Estimated by a model fitted to DFT

{"compound": "rutile titania", "system": "defect pair of an oxygen-site vacancy and a vanadium interstitial", "method": "ML-estimated HSE06", "binding energy (positive if they attract) (v_O(+2) + vanadium_i(+3) → v_O–vanadium_i(+5)) [eV]": 0.19}